These calculated values have been blurred a little, so none is exact.

Applied to the C–In complex (C(N)–In(Ga)) in α-gallium nitride, approximate r²SCAN gives the lowest energy found relative to the nearest pair (charge -1, 3.73 Å apart) as -0.2 eV.
What does approximate r2SCAN (Ansatz, on a learned potential's structure, grain ang: 15, mesh ang: 32, relaxed ang: 11) give for the segregation energy per defect of the Cu Σ11(332) grain boundary with C at interstitial site 1 and O substituted at the loose site? -0.86 eV.
The approximate HSE06 data give the transition level above valence band (+3/-1) for the In–N complex (In(Sn)–N(O)) in rutile tin dioxide as about 1.55 eV.
With the approximate r2SCAN+rVV10 with HSE06 band edges functional, the valence offset (film less substrate) for P21/c La2SiO5(010) on Pnnm PtO2(110) works out to about -0.40 eV.
The approximate r²SCAN energy relative to the main interface site (in place of As, in the seventh atomic layer of GaAs) for Te substituting for As at the Al0.5Ga0.5As/GaAs(001) heterointerface (1.56×10¹⁴/cm²) is about 0.0 eV.
Turning to B_Si at the a-Ti0.50Si0.50/Si contact (plane 2, site 2, 4 Si neighbours, sample 10), the approximate r2SCAN (Ansatz, unrelaxed) shift of the electron barrier amounts to about 0.4 eV.
With exchange and correlation described by approximate r²SCAN, the lowest energy found relative to the nearest pair (charge +1, 4.71 Å apart) for the Bi–C complex (Bi(Ge)–C(Ge)) in germanium-I is 0.11 eV.
What does approximate HSE06+SOC give for the electron barrier from the first layer into the second of an InxGa1−xSb (x = 0.625)/InxAl1−xSb (x = 0.5625) heterostructure, pseudomorphic on In0.5625Al0.4375Sb(001)? about 0.47 eV.
The value we adopt for the approximate HSE06 segregation energy (from the interior of AlN) of Al- or Ga-site Fe at the AlN-on-GaN(0001) interface (2.85×10¹⁴/cm²) is about -0.1 eV.
Q: What is the approximate HSE06 binding energy (positive if they attract) (between neutral defects) for the Cl–H complex (Cl(S)–H(i)) in 2H-tungsten disulfide? A: about 1.45 eV.
Evaluating the migration barrier (within the (0 0 1) plane) for interstitial N (N(i)) diffusion in bulk 2H-tungsten disulfide (neutral charge state, unpaired electrons: 1) with approximate HSE06 gives about 2.71 eV.
